Estimated by a model fitted to DFT

crystal & method & remark & work of separation [J/m²] \\
\hline
P63/mmc Zr(10-11) on C2/m TiO(20-1) & estimated r2SCAN+rVV10 & - & 2.74 \\
I4/mcm pentatantalum trisilicide (101)/I4/mcm Ta5Ge3 (101) stack & estimated r2SCAN+rVV10 & - & 5.11 \\
I4/mcm Hf2Ge (211)/Fm-3m calcium sulfide (100) stack & estimated r2SCAN+rVV10 & this method failed a lab check: work of separation & 0.91 \\
Im-3m niobium (110)/R-3c gallium oxide (0001) stack & estimated r2SCAN+rVV10 & this method failed a lab check: work of separation & 2.12 \\
Fm-3m platinum (111)/Pm-3m TiRu (110) stack & estimated r2SCAN+rVV10 & - & 5.71 \\
P63/mmc niobium diselenide (0001)/Pm-3m CoGa (111) stack & estimated r2SCAN+rVV10 & - & 1.85 \\
Fm-3m silver (110)/P-3m1 magnesium iodide (01-11) stack & estimated r2SCAN+rVV10 & this method failed a lab check: work of separation & 0.51 \\
Im-3m tantalum (110)/P63/mmc BaAgSb (0001) stack & estimated r2SCAN+rVV10 & this method failed a lab check: work of separation & 0.7 \\
Fm-3m cobalt (110)/Fm-3m Co2MnGa (110) stack & estimated r2SCAN+rVV10 & - & 4.56 \\
platinum (111)/dimolybdenum carbide (110) interface & estimated r2SCAN+rVV10 & this method has passed no lab check, and failed one on pairs that react & 4.54 \\
Ca(001) on Ti-ended Ti2GaC(0001) (211 MAX structure) & estimated r2SCAN+rVV10 & this method has passed no lab check, and failed one on pairs that react & 2.04 \\
Fm-3m lanthanum monotelluride (100)/P63/mmc titanium (10-11) stack & estimated r2SCAN+rVV10 & - & 1.81 \\